Estimated by a model fitted to DFT

Crystal & Symmetry & Case & Method & Remark & Result \\
\hline
zinc-blende GaAs & F-43m & Cl on As's site next to W on Ga's site & ML-estimated HSE06 & shallow levels aren't counted & (2+/3+) level relative to the valence band maximum 0.3 eV \\
α-Al$_{2}$O$_{3}$ & R-3c, rhombohedral & F interstitial adjacent to Ca incorporated on the Al sublattice & surrogate HSE06 & shallow levels aren't counted & (0/+) level relative to the valence band maximum 0.57 eV \\
4H-SiC & - & Si vacancy defect adjacent to P incorporated on the C sublattice & ML-HSE06 & shallow levels aren't counted & (3-/2-) level relative to the valence band maximum 2.78 eV \\
cubic ZnTe & - & Ni interstitial adjacent to Cl incorporated on the Te sublattice & estimated HSE06 & shallow levels aren't counted & (+/2+) level relative to the valence band maximum 0.09 eV \\
wurtzite GaN & P63mc & B on Ga's site next to La on Ga's site & surrogate HSE06 & shallow levels aren't counted & (0/+) level relative to the valence band maximum 0.52 eV \\
sinoite (Si$_{2}$N$_{2}$O) & - & Ta incorporated on the Si sublattice adjacent to K incorporated on the Si sublattice & estimated HSE06 & shallow levels aren't counted & (0/+) level relative to the valence band maximum 0.88 eV \\
beta-Ga$_{2}$O$_{3}$ & C2/m, monoclinic & Zr incorporated on the Ga sublattice adjacent to Na incorporated on the Ga sublattice & ML-estimated HSE06 & shallow levels aren't counted & (-/0) level relative to the valence band maximum 1.02 eV \\
m-ZrO$_{2}$ & - & C interstitial adjacent to Mo incorporated on the Zr sublattice & ML-HSE06 & shallow levels aren't counted & (4+/5+) level relative to the valence band maximum 2.26 eV \\
cubic BN & - & H interstitial adjacent to Zn incorporated on the B sublattice & estimated HSE06 & shallow levels aren't counted & (2-/0) level relative to the valence band maximum 5 eV \\
HfO$_{2}$ & Pca2$_{1}$, orthorhombic & W incorporated on the Hf sublattice adjacent to Mg incorporated on the Hf sublattice & ML-estimated HSE06 & shallow levels aren't counted & (2-/-) level relative to the valence band maximum 3.9 eV \\
zinc-blende CdTe & F-43m, cubic & H interstitial adjacent to Sn incorporated on the Cd sublattice & estimated HSE06 & shallow levels aren't counted & (+/3+) level relative to the valence band maximum 0.3 eV \\
zircon (ZrSiO$_{4}$) & - & vanadium interstitial adjacent to F incorporated on the O sublattice & ML-estimated HSE06 & shallow levels aren't counted & (3+/4+) level relative to the valence band maximum 1.9 eV \\
rhombohedral AlLaO$_{3}$ & R-3c, rhombohedral & Sr incorporated on the La sublattice adjacent to Sn incorporated on the Al sublattice & ML-predicted HSE06 & shallow levels aren't counted & (0/+) level relative to the valence band maximum 0.08 eV \\
β-Si$_{3}$N$_{4}$ & - & vanadium interstitial adjacent to a N vacancy defect & surrogate HSE06 & shallow levels aren't counted & (2-/-) level relative to the valence band maximum 4.8 eV \\
anatase TiO$_{2}$ & I4$_{1}$/amd, tetragonal & Cl interstitial adjacent to F incorporated on the O sublattice & estimated HSE06 & shallow levels aren't counted & (0/+) level relative to the valence band maximum 3.08 eV \\
diamond cubic Si & Fd-3m & In on Si's site next to interstitial Be & ML-HSE06 & shallow levels aren't counted & (-/+) level relative to the valence band maximum 1.03 eV \\
α-quartz SiO$_{2}$ & - & Si vacancy defect adjacent to Te incorporated on the O sublattice & ML-predicted HSE06 & shallow levels aren't counted & (2-/-) level relative to the valence band maximum 5.66 eV \\
tetragonal SrTiO3 & I4/mcm & As on Ti's site next to Te on O's site & ML-HSE06 & shallow levels aren't counted & (-/+) level relative to the valence band maximum 2.98 eV \\
2H-AlN & - & Si incorporated on the Al sublattice adjacent to Cd incorporated on the Al sublattice & ML-predicted HSE06 & shallow levels aren't counted & (0/+) level relative to the valence band maximum 0.47 eV \\
zinc-blende GaP & - & Sc incorporated on the Ga sublattice adjacent to Ag incorporated on the Ga sublattice & ML-predicted HSE06 & shallow levels aren't counted & (2-/-) level relative to the valence band maximum 0.84 eV \\
Ge-I & - & La at a substitutional site adjacent to F at a substitutional site & ML-predicted HSE06 & shallow levels aren't counted & (2-/-) level relative to the valence band maximum 0.73 eV \\
zircon-type HfSiO$_{4}$ & - & Mn incorporated on the Hf sublattice adjacent to Fe incorporated on the Hf sublattice & ML-predicted HSE06 & shallow levels aren't counted & (3-/2-) level relative to the valence band maximum 4.15 eV \\
ZB InP & - & Zn incorporated on the In sublattice adjacent to Ba incorporated on the In sublattice & ML-HSE06 & shallow levels aren't counted & (-/0) level relative to the valence band maximum 0.49 eV \\
C & Fd-3m & P on C's site next to interstitial Ni & estimated HSE06 & shallow levels aren't counted & (-/0) level relative to the valence band maximum 4.42 eV \\
bixbyite In2O3 & Ia-3 & Mg on In's site next to S on O's site & ML-estimated HSE06 & shallow levels aren't counted & (+/3+) level relative to the valence band maximum 1.4 eV \\
rutile SnO2 & P42/mnm & N on O's site next to W on Sn's site & ML-HSE06 & shallow levels aren't counted & (5+/6+) level relative to the valence band maximum 0.13 eV \\
wurtzite ZnO & P63mc & B on Zn's site next to Cu on Zn's site & estimated HSE06 & shallow levels aren't counted & (0/+) level relative to the valence band maximum 2.25 eV \\
periclase (MgO) & - & Na incorporated on the Mg sublattice adjacent to Hf incorporated on the Mg sublattice & ML-predicted HSE06 & shallow levels aren't counted & (-/0) level relative to the valence band maximum 6.14 eV \\
cubic CeO$_{2}$ & - & H interstitial adjacent to N incorporated on the O sublattice & ML-predicted HSE06 & shallow levels aren't counted & (2+/4+) level relative to the valence band maximum 1.33 eV \\
ZrHfO$_{4}$ & Pc, monoclinic & Re incorporated on the Hf sublattice adjacent to Ga incorporated on the Hf sublattice, long-range-ordered alloy & surrogate HSE06 & shallow levels aren't counted & (2+/3+) level relative to the valence band maximum 0.39 eV \\
CaF2 & Fm-3m & Hf on Ca's site next to a vacancy of F & estimated HSE06 & shallow levels aren't counted & (-/0) level relative to the valence band maximum 8.76 eV \\
B3 AlAs & - & Zr incorporated on the Al sublattice adjacent to C incorporated on the Al sublattice & ML-predicted HSE06 & shallow levels aren't counted & (-/0) level relative to the valence band maximum 1.93 eV \\